Predictions of a model fitted to DFT (not calculations)

MgY2NSb (P4/mmm) by ML-DFT (r2SCAN) => imaginary part of the interband dielectric function at 0.75 eV 18.7
Au3Pt4In2 (C2/m) by ML-DFT (r2SCAN) => second-order elastic constant C11 235 GPa